Learned estimates of DFT results.

crystal	functional	remark	ideal work of separation (W_sep) [J m-2]
Fm-3m SrF2(110) on Immm RbO(011)	ML-r²SCAN+rVV10	this method failed a lab check	0.45
hexagonal WC(10-10)/cubic Cu3NbSe4(110) interface	ML-r²SCAN+rVV10	this method failed a lab check	1.07
cubic FeCo(110)/tetragonal TaAs(001) interface	ML-r²SCAN+rVV10	this method failed a lab check	4.84
cubic CdTe(110)/orthorhombic InSbS3(001) interface	ML-r²SCAN+rVV10	this method failed a lab check	0.20
orthorhombic BiTaO4(010)/cubic YNiBi(110) interface	ML-r²SCAN+rVV10	this method failed a lab check	1.41
monoclinic YNbO4(010)/cubic ThO2(111) interface, lattice match 2	ML-r²SCAN+rVV10	this method failed a lab check	1.48
L12-ordered CuAu3(100)/hexagonal Pd2Ge(10-10) interface	ML-r²SCAN+rVV10	this method failed a lab check	2.90
Pnma LaInO3(001) on P4/nmm PbBrF(001)	ML-r²SCAN+rVV10	this method failed a lab check	0.56
cubic HfC(100)/Th3GaN(100) [Pm-3m] interface	ML-r²SCAN+rVV10	this method failed a lab check	2.32
orthorhombic HfSi2(010)/orthorhombic inverse perovskite Sr3SiO(100) interface	ML-r²SCAN+rVV10	this method failed a lab check	1.60
marcasite-type NiSb2(010)/rhombohedral AlF3(10-14) interface	ML-r²SCAN+rVV10	this method failed a lab check	0.41
Fm-3m Rh(111) on Fm-3m SrF2(110)	ML-r²SCAN+rVV10	this method failed a lab check	0.63
trigonal La2O3(0001)/orthorhombic La3TaO7(001) interface	ML-r²SCAN+rVV10	this method failed a lab check	1.75
hexagonal close-packed Lu(10-10)/orthorhombic BaI2(001) interface	ML-r²SCAN+rVV10	this method failed a lab check	0.72
orthorhombic CaTi2O4(001)/tetragonal Cu2HgGeS4(103) interface	ML-r²SCAN+rVV10	this method failed a lab check	1.79
bcc Cr(100)/rhombohedral La4Ti3O12(0001) interface	ML-r²SCAN+rVV10	this method failed a lab check	1.57
tetragonal WSi2(001)/tetragonal TeO2(110) interface	ML-r²SCAN+rVV10	this method failed a lab check	1.88
Cmcm TiSi2(001) on Fm-3m Co(100)	ML-r²SCAN+rVV10	this method failed a lab check	3.97
tetragonal Ti4O5(100)/hexagonal Ru(10-10) interface, lattice match 3	ML-r²SCAN+rVV10	this method failed a lab check	3.95
P3121 Te(10-10) on R-3m AgInO2(01-12)	ML-r²SCAN+rVV10	this method failed a lab check	0.48
Cmc21 BaZnF4(110) on R-3m CdCN2(01-12)	ML-r²SCAN+rVV10	this method failed a lab check	0.77
cubic CsH(100)/hexagonal Ru(10-11) interface, lattice match 4	ML-r²SCAN+rVV10	this method failed a lab check	1.47
tetragonal ZrSiSe(001)/cubic C(100) interface	ML-r²SCAN+rVV10	this method failed a lab check	0.82
hexagonal Zr5Si3(10-10)/cubic InAs(110) interface	ML-r²SCAN+rVV10	this method failed a lab check	2.45